According to ML-r2SCAN meta-GGA, Ga4CO [Pnc2] has a resistivity at 300 K of 34.6 μΩ cm.

At the ML-r2SCAN meta-GGA level, a-Al16.5P14Si10.7O14.1N44.7 (remark: a learned potential made the glass) shows a static dielectric constant of 9.0.

At the ML model of the study of a defect (r2SCAN, against HSE06's band edges, with one trapped carrier's self-interaction removed) level, an I interstitial defect in monoclinic calcium vanadium oxide (CaV3O8) [C2/m] (remark: further charges may be stable) shows a defect's formation energy in mid-gap, under the growth that favours it of 2.58 eV.

At the ML-r2SCAN+rVV10 level, VH2(111) with a CoPt(001) overlayer (remark: this method failed a lab check) shows a work of separation of 3.42 J/m².

According to an ML model of a dielectric-dependent hybrid + SOC, SrSn0.75Ge0.25O3/KTaO3 on CaTiO3(001) (remark: this method failed a lab check) has a hole barrier from the first layer into the second of -0.16 eV.

At the ML-r2SCAN with HSE06 band edges level, 4H-SiC(000-1) covered by LaRh2 (remark: this method failed a lab check) shows an electron barrier of 1.27 eV.

At the ML-r2SCAN+rVV10 level, monoclinic bismuth molybdenum oxide (Bi2MoO6) [P21] shows a hole mass of 4.0 m_e.

According to ML-G0W0 with spin-orbit coupling, orthorhombic bismuth magnesium indium nitride (BiMg2InN4) [Pmn21] has an estimated band gap of 1.47 eV.

At the ML-r2SCAN+rVV10 level, orthorhombic cesium bismuth cadmium telluride (CsBiCdTe3) [Cmcm] shows a hole mass of 0.59 m_e.

According to ML-r2SCAN+rVV10, amorphous germanium-antimony-sulfur (21 at.% Ge, 11 at.% Sb and 68 at.% S) (remark: a learned potential made the glass) has a density of 2.97 g/cm³.

According to ML-r2SCAN+U, monoclinic magnesium vanadium bismuth oxide (MgVBiO5) [Cc] has a hole mass of 3.5 m_e.

According to ML-r2SCAN meta-GGA, paired P-on-Ti and Ti-on-P antisites in hexagonal Ti2PC [P63/mmc] (charge: 0) has an energy to exchange two nearby atoms of 6.62 eV.

At the ML-r2SCAN meta-GGA level, tetragonal In2Zn2GeO7 [P-421m] (remark: without LO-TO splitting) shows a top optical phonon of 788 cm⁻¹.

At the ML-r2SCAN+rVV10 with HSE06 band edges level, monolayer α-In2Se3 (tetrahedral In down) contacted by Ag(111) (remark: this method failed a lab check) shows an electron barrier of 0.17 eV.

At the ML-r2SCAN with HSE06 band edges level, Sn on O's site in PtP2O6 [Pmna] (in the growth that favours it most) (remark: further charges may be stable) shows a formation energy with Fermi level in mid gap of 5.38 eV.

At the ML-HSE06 hybrid DFT level, amorphous Al/Y/Mg-doped SiO2 (9 cation % Al, 9 cation % Y and 4 cation % Mg) (remark: a learned potential made the glass) shows an estimated gap with tail states of 5.95 eV.